{"formula": "Ge–SiGe (59.375% Ge) heterointerface, pseudomorphic on Si0.125Ge0.875(001)", "xc": "ML-HSE06 with spin–orbit coupling", "remark": "this method failed a lab check", "band offset CBM(Si0.40625Ge0.59375) − CBM(Ge) [eV]": -0.23}
{"formula": "(130)-oriented KCaH3 surface", "sg": "Cmcm, orthorhombic", "xc": "ML-r²SCAN", "ionization potential (IP) [eV]": 4.10}
{"formula": "a-Al19B9.1Ge7.2Si2.7O62", "xc": "ML-r²SCAN", "remark": "a learned potential made the glass", "static dielectric constant ε_0": 6.75}
{"formula": "Mg6CdPb(BO3)6", "sg": "R-3, rhombohedral", "xc": "ML-r2SCANh", "remark": "without LO-TO splitting", "highest-frequency Γ mode without LO–TO splitting [cm^-1]": 1345}
{"formula": "MoAl5 on Ga2AsSb(110)", "xc": "ML-r²SCAN", "interface energy per unit area [J/m2]": 1.05}
{"formula": "CuNi2Mo3", "sg": "Pc, monoclinic", "xc": "ML-PBEsol with spin–orbit coupling", "resistivity ρ at 300 K [μΩ·cm]": 30.3}
{"formula": "Cs3AsP2", "sg": "P63/mmc, hexagonal", "xc": "ML-r2SCAN+rVV10", "predicted energy band gap [eV]": 0.76}
{"formula": "TbHg(111) (Pm-3m) contact to YScO3(001) (Pnma)", "xc": "ML-r2SCAN+rVV10 with HSE06 band edges", "remark": "this method failed a lab check; 4f levels left out", "Φ_Bn [eV]": 2.24}
{"formula": "ZrO2(001) (tetragonal zirconia type) covered by CuZn(110)", "xc": "ML-r2SCAN+rVV10", "remark": "this method failed a lab check", "interfacial cleavage energy [J/m2]": 0.77}
{"formula": "In0.1875Ga0.8125As0.375P0.625–InN heterointerface, pseudomorphic on GaAs(001)", "xc": "ML-HSE06 with spin–orbit coupling", "remark": "this method failed a lab check", "band offset VBM(In0.1875Ga0.8125As0.375P0.625) − VBM(InN) [eV]": -0.24}
{"formula": "Mg15Co3Te8S4", "sg": "I4/m, tetragonal", "xc": "ML-r2SCAN+rVV10, from the Fermi surface", "average unscreened plasma frequency [eV]": 0.89}
{"formula": "(110)-oriented LaMn3CoSnIr5 surface", "sg": "C2, monoclinic", "xc": "an ML model of the study of adsorption in HSE06+D4 (starting from r2SCAN's structures)", "H adsorption energy (HSE06+D4) [eV]": -0.98}